# Neural-network predictions (not calculations)

When Co(0001)/WSi-ended W5Si3(110) is calculated with ML-r2SCAN+rVV10 (remark: this method failed a lab check), the work of separation is 4.61 J/m².
When Au(001) on BaF2(111) (fluorite structure) is calculated with ML-r2SCAN+rVV10 with HSE06 band edges, the electron barrier is 4.36 eV.
When V2CrScO6 (space group P1) is calculated with ML-r2SCAN+U, the hole mass is 8.3 m_e.
When SnHgFr2S4 (space group P21/c) is calculated with ML-r2SCAN+rVV10, quasi-harmonic to first order, the mean linear thermal expansion at 300 K by r2SCAN is 26.8 10⁻⁶/K.
When the (111) surface of Na6Ce3AsSe7S3 (space group P4/mbm) is calculated with ML-r2SCAN+rVV10, the ionization energy is 4.00 eV.
We ran ML-r2SCAN+rVV10 on a-Nb-In-Mg-O (cation ratio Nb:In:Mg = 50:44:6) (remark: a learned potential made the glass) and found that its Young's modulus is 90 GPa.
When O vacancy (V_O) diffusion in W3TiTl2O12 (space group C2) (ion charge: -2, path: the easiest) is calculated with ML-r2SCAN on a learned potential's paths, the migration barrier is 0.87 eV.
We ran ML-r2SCAN on amorphous Zn45Si39Al16 oxide (remark: a learned potential made the glass) and found that its estimated gap with tail states is 3.50 eV.
We ran ML-r2SCAN on Lu2Fe3Ge (space group R-3m) and found that its plasma frequency is 2.45 eV.
We ran ML-HSE06, on the structure from r2SCAN+U on FeNbO4 (space group P63/mcm) and found that its electronic permittivity is 5.25.
When CrGdTeO6 (space group P-31c) is calculated with ML-r2SCAN+U+rVV10, the formation energy is -2.40 eV/atom.
When a (10-11) slab of trimagnesium diarsenide (space group R-3c) (from the bulk band edges) is calculated with ML-HSE06, the ionization energy is 4.39 eV.